All values below are estimates from a machine-learned model of what the named method would give, not calculations or measurements. Some random noise has been added.

ML-estimated HSE06 | one vanadium atom in an interstitial position next to an extra W atom between lattice sites in AlAs | neutral binding energy (referenced to the two isolated neutral defects, positive if pairing is favoured) | 2.02 eV
The ML-estimated HSE06 functional places the pair binding energy for one Zn atom in an interstitial position and the Co_Zn substitutional defect side by side in wurtzite ZnO (remark: all defects neutral) at 1.46 eV.
What does ML-estimated HSE06 give for the neutral-pair binding energy of a single Na interstitial and a single Zr interstitial side by side in AlAs? 0.9 eV.
System: HfSiO4 containing an extra Au atom between lattice sites and a single Ag interstitial as nearest neighbours (remark: all defects neutral); functional: ML-estimated HSE06; pair binding energy: about 3.3 eV.
For a system consisting of the centre in cubic BN resulting from the capture of interstitial B by an empty N lattice site, the ML-estimated HSE06 binding energy (separated minus paired, all defects neutral) is 6.22 eV.
Turning to substitutional Se on the O site in the first coordination shell of interstitial Mo in fluorite CeO2, the ML-estimated HSE06 pair dissociation energy (energy needed to split the neutral pair into isolated neutral defects) amounts to about -0.1 eV.
For F at a site normally held by N in the first coordination shell of interstitial Al in GaN (P63mc) (remark: all defects neutral), the pairwise binding energy at the ML-estimated HSE06 level of theory is 0.3 eV.
In the ML-estimated HSE06 description of Y substituting for Sr directly beside Cd occupying one Ti site in tetragonal SrTiO3, the pairing energy (isolated neutral defects minus neutral pair, positive if bound) is about 3.0 eV.
The table lists the ML-estimated HSE06 binding energy (drop in energy from two distant neutral defects to one neutral pair) for a complex of the As-on-Zn substitution and the F_i defect at nearest-neighbour separation in zinc-blende ZnTe as about 2.4 eV.
For a system consisting of the nearest-neighbour pair of Pd at a site normally held by Si and a single Ta interstitial in SiC (P63mc), the ML-estimated HSE06 neutral-pair binding energy (positive when the pair is more stable than its separate neutral parts) is about 5.3 eV.
Going by ML-estimated HSE06, the neutral complex binding energy for a defect pair in SnO2 with one Li atom in an interstitial position next to Mg at a site normally held by Sn should be 3.3 eV.
According to ML-estimated HSE06, the binding energy (neutral pair relative to its separate neutral parts, positive if bound) for the nearest-neighbour configuration of the Fe interstitial and a single Ni atom replacing In in In0.5Ga0.5As, with In and Ga in alternate (001) planes (the real alloy is mostly random) equals 1.5 eV.
Turning to the first-neighbour pair formed by Si occupying one O site and the F_i defect in bixbyite In2O3, the ML-estimated HSE06 complex binding energy (sum of the two neutral formation energies minus that of the neutral pair) amounts to 2.5 eV.
With exchange and correlation described by ML-estimated HSE06, the binding energy (cost of moving the two defects far apart, all species neutral) for a single Bi atom replacing O immediately neighbouring Te at a site normally held by O in La2O3 (P-3m1) is 0.6 eV.
Turning to the Nb interstitial and one Pt atom in place of a host B atom on neighbouring sites in bulk hexagonal BN (remark: all defects neutral), the ML-estimated HSE06 defect-pair binding energy amounts to about 3.85 eV.
